Estimates, from a fitted model

Columns: ML-estimated band gap [electron volts]; ML-estimated volume per atom [Å³]
Sr8CeZn3Te3O22: 3.78, 13.25
TeP1.9As0.1O7: 4.63, 13.23
NaPrS2O8: 7.05, 12.79
Ba2NiP4H6O16: 5.35, 11.20
Ca2Te2Pb2SO13: 3.72, 14.05
Cs3Bi2Br6.75Cl2.25 [P-3m1]: 2.66, 37.4
Zr3CrO7: 2.35, 11.74
Li2Ga2SiS6: 4.07, 20.4
Ga2SnGe0.94Si0.06S6: 2.19, 23.6
Zn0.05Cd0.95Se: 1.76, 27.8
Gd2Si0.06Sn1.94O7: 5.00, 12.83
Cu0.378Cs0.042Bi2Se3: 0.64, 27.9
KPtAl3O7: 3.10, 12.08
Sr3Cu2F2O4: 1.63, 13.85
Li2Al2SiSe6: 3.62, 23.4
SrS0.71Te0.29: 3.80, 29.8
RbSb0.85In0.15Te2: 0.67, 37.6
Rb0.3Li1.7GeO3 [Cmc21]: 5.53, 11.93
Y1.6In0.4O3: 4.77, 14.30
EuSi0.7HgGe0.3Se4: 2.07, 26.9
B2Se(PbO2)6: 3.06, 15.88
Sr2C2N2O: 3.99, 16.96
Pb0.8Sr0.2Se: 0.69, 29.1
Sr3In2H2O5: 2.79, 14.96